Neural-network predictions (not simulated directly)

Formula & Space group & Theory & Interband ε2 averaged over 800–2500 nm \\
\hline
Ru2ZrZn & Fm-3m & ML-r2SCAN & 38.7 \\
Sc5Nb & Cmmm, #65 & ML-r2SCAN & 38.5 \\
Ta6As4Pd & Pmn21 & ML-r2SCAN & 44.6 \\
Sr2Zn3Al & R-3m & ML-r2SCAN & 42.4 \\
Nb3O5F4 & C2/m, #12 & ML-r2SCAN+rVV10 & 0.1 \\
U3P2N5 & Fm-3m, #225 & ML-r2SCAN & 15.5 \\
CuBiAu2 & I4/mmm, #139 & ML-r2SCAN & 45.1 \\
TaAl5 & P6322, #182 & ML-r2SCAN & 36.7 \\